Learned estimates of DFT results for materials that may not exist (not first-principles results).

Q: What does ML-r²SCAN give for SrYAgS₃ [No. 12]?
A: The estimated gap slope with log volume is 3.3 eV.

Q: What does ML-r²SCAN give for InFe₃O₆ [No. 2]?
A: The estimated gap slope with log volume is -0.4 eV.

Q: What does ML-r²SCAN give for cadmium sulphate [No. 63]?
A: The estimated gap slope with log volume is -4.1 eV.

Q: What does ML-r²SCAN give for Ba₆Y₂Ga₁₂O₂₇ [No. 146]?
A: The estimated gap slope with log volume is -3.2 eV.

Q: What does ML-r²SCAN+U give for ZnSn4(VO4)6 [R-3]?
A: The estimated gap slope with log volume is -1.3 eV.

Task: estimate the ML-r²SCAN+U result for Mg₃Ti₂MoO₉ [No. 164].
Answer: estimated gap slope with log volume 1.0 eV

Q: What does ML-r²SCAN give for La(SeO₄)(OH) [No. 14]?
A: The estimated gap slope with log volume is -1.4 eV.

Task: estimate the ML-r²SCAN+rVV10 result for Tl₂HfSnTe₄ [No. 121].
Answer: estimated gap slope with log volume 3.5 eV

Task: estimate the ML-r²SCAN+U result for PbHf(CO₃)₂ [No. 2].
Answer: estimated gap slope with log volume 0.2 eV

Q: What does ML-r²SCAN+U give for NaGd₂Ni₃S₂O₁₃ [No. 12]?
A: The estimated gap slope with log volume is -0.9 eV.

Q: What does ML-r²SCAN+U give for Ge₃NbO₈ [No. 12]?
A: The estimated gap slope with log volume is 0.0 eV.

Task: estimate the ML-r²SCAN result for KTm(SO4)2 [P21/m] (remark: 4f levels left out).
Answer: estimated gap slope with log volume -0.8 eV

Q: What does ML-r²SCAN+rVV10 give for C₈H₇CoVO₅ [No. 2]?
A: The estimated gap slope with log volume is 0.4 eV.

Q: What does ML-r²SCAN give for Ag₅SiCl₄ [No. 58]?
A: The estimated gap slope with log volume is 0.9 eV.

Q: What does ML-r²SCAN give for Sc₂Cu₃I₃O₁₂ [No. 144]?
A: The estimated gap slope with log volume is 0.1 eV.

Task: estimate the ML-r²SCAN+U result for Rb₂VF₅ [No. 123].
Answer: estimated gap slope with log volume 0.0 eV